Predictions of a model fitted to DFT for known or invented materials.

ML-r2SCAN meta-GGA run on NbFe3Pt12 (space group P4/mmm) finished: estimated band gap = 0.00 eV
ML-r2SCAN meta-GGA run on Mn9RuSn2 (space group P-3m1), Mn–Sn antisite pair, charge: 0 finished: energy to exchange two nearby atoms = 0.56 eV
ML-HSE06 hybrid DFT run on Mn3Te2S4 (space group Pbca) finished: estimated band gap = 1.12 eV
ML-r2SCAN+U run on NaMgFeF6 (space group C2) (remark: without LO-TO splitting) finished: highest zone-center phonon = 547 cm⁻¹
ML-r2SCAN with HSE06 band edges run on Ba3Sn3As2P4 (space group P-43m), tin self-interstitial, optimal growth conditions for forming the defect (remark: further charges may be stable) finished: formation energy with Fermi level in mid gap = 1.96 eV
ML-r2SCAN+rVV10 with HSE06 band edges run on orthorhombic BaTiO3(010) on PbS(110), lattice match 2 finished: valence offset (film less substrate) = -2.64 eV
ML-r2SCAN meta-GGA run on ErTm2Zn2In4Si3(11-20) (space group P3m1) finished: surface energy = 0.94 J/m²
ML-r2SCAN on a learned potential's paths run on EuNi2Al9 (space group P6/mmm), diffusion of interstitial aluminum, path: the easiest finished: migration barrier = 0.49 eV
ML-r2SCAN meta-GGA run on AgFeSe4 (space group P2/m) finished: plasma frequency = 2.07 eV
ML-r2SCAN+rVV10 run on PuPd15Pb2Se2S4 (space group R-3) finished: bulk modulus = 107 GPa
ML-r2SCAN meta-GGA run on VTaO4(11-1) (space group P21/c) finished: surface energy = 1.14 J/m²
ML-r2SCAN+rVV10 with HSE06 band edges run on cubic CdS(110) on LiI(110), lattice match 2 finished: valence offset (film less substrate) = -0.10 eV
ML-r2SCAN meta-GGA run on Gd6InFe6CoNi14 (space group P-1) finished: estimated band gap = 0.00 eV
ML-r2SCAN+rVV10 with HSE06 band edges run on P-31c Ti6O(0001) on R3m SnO(11-20) (remark: this method failed a lab check) finished: electron barrier = 0.74 eV
ML-HSE06 + spin-orbit coupling run on Al0.3125Ga0.6875As0.5P0.5/Si0.15625Ge0.84375, pseudomorphic on Si0.5Ge0.5(001) (remark: this method failed a lab check) finished: electron barrier from the first layer into the second = -0.04 eV
ML-r2SCAN+D3 run on Ge3As4Se4S89 glass (remark: a learned potential made the glass) finished: formation energy = 0.00 eV/atom